Machine-learning estimates, not calculations

Formula & Method & Remark & Result \\
\hline
Fd-3m ZnAl2S4(111) on P63/mmc CaIn2P2(0001) & estimated r²SCAN+rVV10 & - & interface separation energy 1.4 J m-2 \\
RbNdO$_{2}$(10$\bar{1}$4) (R$\bar{3}$m)/La$_{2}$SiO$_{5}$(100) (P2$_{1}$/c) & estimated r²SCAN+rVV10 & - & interface separation energy 1.2 J m-2 \\
Ni$_{3}$Si(100) (Pm$\bar{3}$m)/Pd(110) (Fm$\bar{3}$m) & estimated r²SCAN+rVV10 & - & interface separation energy 4.2 J m-2 \\
Si$_{2}$N$_{2}$O(100) (Cmc2$_{1}$)/GaPO$_{4}$(0001) (P3$_{1}$21) & estimated r²SCAN+rVV10 & - & interface separation energy 1.6 J m-2 \\
TiGe$_{2}$(111) (Fddd)/ZrCl$_{2}$(0001) (R3m) & estimated r²SCAN+rVV10 & this method failed a lab check: work of separation & interface separation energy 0.3 J m-2 \\
Pm-3m ZrRu(110) on P-62m CaAgAs(10-10) & estimated r²SCAN+rVV10 & this method failed a lab check: work of separation & interface separation energy 2.7 J m-2 \\
ThSe(100) (Fm$\bar{3}$m)/AlNbO$_{4}$(001) (C2/m) & estimated r²SCAN+rVV10 & this method failed a lab check: work of separation & interface separation energy 0.9 J m-2 \\
TbZn(110) (Pm$\bar{3}$m)/Ni$_{2}$Si(001) (Pnma) & estimated r²SCAN+rVV10 & - & interface separation energy 3.6 J m-2 \\
NbP(101) (I4$_{1}$md)/Ru(10$\bar{1}$1) (P6$_{3}$/mmc) & estimated r²SCAN+rVV10 & - & interface separation energy 4.9 J m-2 \\
YB$_{12}$(110) (Fm$\bar{3}$m)/Cu$_{2}$ZnSnS$_{4}$(001) (I$\bar{4}$) & estimated r²SCAN+rVV10 & this method failed a lab check: work of separation & interface separation energy 2 J m-2 \\
Mg(0001) on Ga2O3(11−20) (corundum structure) & estimated r²SCAN+rVV10 & this method failed a lab check: a work of adhesion's change between two substrates & work of interfacial separation per unit area 2.3 J m-2 \\
Ni(111) (Fm$\bar{3}$m)/PbF$_{4}$(001) (I4/mmm) & estimated r²SCAN+rVV10 & this method failed a lab check: work of separation & interface separation energy 1.7 J m-2 \\
ZrH$_{2}$(112) (I4/mmm)/VTc(110) (Pm$\bar{3}$m) & estimated r²SCAN+rVV10 & - & interface separation energy 3.1 J m-2 \\
LuN(100) (Fm$\bar{3}$m)/TaON(100) (P2$_{1}$/c) & estimated r²SCAN+rVV10 & - & interface separation energy 1.5 J m-2 \\
Nb$_{3}$B$_{4}$(001) (Immm)/ScCl$_{3}$(0001) (R$\bar{3}$) & estimated r²SCAN+rVV10 & this method failed a lab check: work of separation & interface separation energy 0.6 J m-2 \\
Fm-3m Fe3Al(100) on I-42d CuPN2(101) & estimated r²SCAN+rVV10 & this method failed a lab check: work of separation & interface separation energy 3.2 J m-2 \\
Sc(0001) in contact with VSi$_{2}$(0001) & estimated r²SCAN+rVV10 & this method has passed no lab check, and failed one on pairs that react & work of interfacial separation per unit area 3.5 J m-2 \\
Ir$_{2}$Si(001) (Pnma)/ThRh$_{3}$(100) (Pm$\bar{3}$m) & estimated r²SCAN+rVV10 & - & interface separation energy 4.5 J m-2 \\
ZnSe(111)B (F$\bar{4}$3m)/CaGeN$_{2}$(110) (I$\bar{4}$2d) & estimated r²SCAN+rVV10 & - & interface separation energy 1.1 J m-2 \\
Au$_{2}$O$_{3}$(010) (Fdd2)/OsP$_{2}$(001) (Pnnm) & estimated r²SCAN+rVV10 & - & interface separation energy 3.6 J m-2 \\
AuSn(0001) (P6$_{3}$/mmc)/Nb$_{5}$N$_{6}$(0001) (P6$_{3}$/mcm) & estimated r²SCAN+rVV10 & - & interface separation energy 2 J m-2 \\
AgInO$_{2}$(11$\bar{2}$0) (R$\bar{3}$m)/ZnV$_{2}$O$_{6}$(201) (C2/m) & estimated r²SCAN+rVV10 & - & interface separation energy 1 J m-2 \\
I4/mmm Pt2Si(112) on P63/m Ti3Se4(10-10) & estimated r²SCAN+rVV10 & - & interface separation energy 1.7 J m-2 \\
Mo$_{2}$C(010) (Pbcn)/YZn(110) (Pm$\bar{3}$m) & estimated r²SCAN+rVV10 & - & interface separation energy 3.7 J m-2 \\